Neural-network predictions for known or invented materials

According to ML-r2SCAN with HSE06 band edges, the Si (110)/HfW<sub>2</sub> interface, with interfacial Zn (remark: this method failed a lab check) has an E<sub>F</sub> − E<sub>v</sub> at the interface of 0.69 eV. At the ML-DFT-r2SCAN level, orthorhombic Au<sub>5</sub>Ag<sub>5</sub>CuIn<sub>4</sub>Ba in Immm shows a Re(ε) at 633 nm of -17.2. At the ML-r2SCAN+rVV10 shifted to the HSE06 gap level, orthorhombic TiScSbO<sub>6</sub> in P2<sub>1</sub>2<sub>1</sub>2 shows a Δn at 589 nm of 0.092. According to ML-DFT-r2SCAN, monoclinic SnZnAsP in Cc has a maximum e<sub>31</sub>,f of a clamped film of 0.081 C/m2.